According to ML-HSE06 with spin–orbit coupling, the Al0.0625Ga0.9375As0.5625Sb0.4375/InxAl1−xAs (x = 0.5625) heterojunction on GaSb(001) (remark: this method failed a lab check) has a valence band discontinuity ΔEv (positive if higher in Al0.0625Ga0.9375As0.5625Sb0.4375) of 0.53 eV.
According to ML-r2SCAN+rVV10 with HSE06 band edges, Pm-3m LaAlO3(110) on Fd-3m C(111) has a valence band discontinuity ΔEv (positive if higher in LaAlO3) of -1.86 eV.
At the ML-HSE level, tetragonal Ag7 Au1 Cd4 S16 Si4 (I-4) shows an electronic dielectric constant of 5.61.
According to ML-r2SCAN+rVV10, monoclinic Al1 Co3 Hg1 Nb6 Pt7 (30-2) (Cm) has a work function of 4.63 eV.
According to ML-r2SCAN+rVV10, a LaOBr(001) [P4/nmm]/KSmS2(10-14) [R-3m] junction (remark: this method failed a lab check) has a work of separation of 0.35 J m-2.
According to ML-r²SCAN, the a-SiO2/holmium oxide/a-HfO2 heterostructure (remark: a learned potential made the glass; this method failed a lab check; the HfO2 is largely crystalline) has a threshold voltage shift of -0.340 V.
According to ML-HSE, monoclinic La8Te6H8C11N6 (P21/c) has a predicted VBM–CBM gap of 1.84 eV.
According to ML-GW (G0W0 from r2SCAN), CsLuCdTe3 (Cmcm) has a predicted VBM–CBM gap of 2.85 eV.
At the ML-HSE06 with spin–orbit coupling level, the In0.6875Al0.3125As0.75Sb0.25/In0.3125Al0.6875As0.5Sb0.5 heterojunction on InP(001) (remark: this method failed a lab check) shows a valence band discontinuity ΔEv (positive if higher in In0.6875Al0.3125As0.75Sb0.25) of 0.02 eV.
At the ML-r2SCAN+rVV10 level, the (102) facet of tetragonal Mg3Rh4Sn intermetallic (P4/mmm) shows a work function of 4.21 eV.
According to ML-r2SCAN+rVV10 with HSE06 band edges, HoRh(100) [Pm-3m] deposited on ZrO2(110) [Pca21] (remark: this method failed a lab check; 4f levels left out) has an Ec − EF at the interface of 1.28 eV.
According to ML-HSE, a Sn_{In} center in orthorhombic In2TiO5 (indium titanate) (Pnma) (remark: further charges may be stable) has an ε(+1/0) − Ev of 3.66 eV.
According to ML-r²SCAN, the (001) surface of C6H4Cl2N2O2 (P21/c) has an IP of 6.22 eV.
At the ML-r²SCAN level, cubic Ca2AgAl2 intermetallic (Fm-3m) shows a Drude plasma frequency of 3.50 eV.
According to ML-r2SCAN+rVV10 with HSE06 band edges, a film of CaMnO3(001) [Pnma] on PrAlO3(10-14) [R-3c] (remark: 4f levels left out) has a valence band discontinuity ΔEv (positive if higher in CaMnO3) of -0.12 eV.
According to ML-r²SCAN, tetragonal MgAg5Ga6 intermetallic (P4222) has a predicted VBM–CBM gap of 0.00 eV.
According to ML-DD-RSH-CAM, a Ca_{Sb} center in cubic Pa3Rh3Sb4 (protactinium rhodium antimonide) (I-43d) (remark: further charges may be stable) has an ε(+1/0) − Ev of 0.17 eV.
According to ML-r2SCAN+rVV10, rhombohedral Cu1 Ge1 S1 Se1 (01-12) (R3m) has an E_surf of 0.43 J m-2.
At the ML-r²SCAN level, tetragonal Co2Pt4GaSi (cobalt platinum gallium silicide) (P4/mmm) shows a formation energy of -0.42 eV per atom.
At the ML-r2SCAN+rVV10 level, amorphous Si64Al36 oxynitride with 15% N (remark: a learned potential made the glass) shows a formation energy relative to the pure elements of -2.69 eV per atom.
At the ML-r²SCAN level, cubic Cs4SnO4 (cesium tin oxide) (P-43n) shows a K0 of 28.9 GPa.
At the ML-r²SCAN level, the (210) surface of VIr3 (Pm-3m) shows an E_surf of 3.22 J m-2.
At the ML-HSE level, a Ba_{Ti} center in cubic BaCaTi2O6 (barium calcium titanium oxide) (Fm-3m) (remark: further charges may be stable) shows an ε(0/-1) − Ev of 0.88 eV.
According to ML-HSE, orthorhombic Cr1 Pb4 S8 Sr4 Zr1 (Pnma) has a predicted VBM–CBM gap of 0.77 eV.
At the ML-BEEF-vdW, on RPBE's structures level, the (110) facet of cubic MgCu7O12 (magnesium copper oxide) (Im-3) shows a BEEF-vdW chlorine adsorption energy E_ads of 0.24 eV.
According to ML-r2SCAN+rVV10 with HSE06 band edges, a film of GdScO3(001) [Pnma] on B6As(01-12) [R-3m] (remark: 4f levels left out) has a valence band discontinuity ΔEv (positive if higher in GdScO3) of -2.16 eV.
According to ML-r2SCAN+rVV10, TiAl(101) on Al-ended AlB2(10−14) (aluminium diboride structure) (remark: this method failed a lab check) has a work of separation of 3.07 J m-2.
At the ML-r2SCAN+rVV10 level, trigonal Co1 Sc2 Se2 Si3 Te4 (P-3m1) shows a predicted VBM–CBM gap of 0.00 eV.
According to an ML model of a dielectric-dependent hybrid with spin–orbit coupling, the SrxPb1−xHfO3 (x = 0.5)/KNbO3 heterojunction on PrScO3(001) (remark: this method failed a lab check) has a conduction band discontinuity ΔEc (positive if higher in KNbO3) of -2.02 eV.
At the ML-r2SCAN+D3 level, S0.34Se0.25Si0.25Te0.16 glass (remark: a learned potential made the glass) shows an energy of formation (E_form) of -0.37 eV per atom.
At the ML-r2SCAN+U level, Mn4Si4HgPb7O24 (P-3) shows a mh* of 7.5 m₀.
At the ML model of a dielectric-dependent hybrid with spin–orbit coupling level, the β-AlxIn1−xGaO3 (x = 0.75)/β-Al1.25In0.5Ga0.25O3 heterojunction on β-Al0.5Ga1.5O3(001) (remark: this method failed a lab check) shows a conduction band discontinuity ΔEc (positive if higher in β-Al1.25In0.5Ga0.25O3) of -0.02 eV.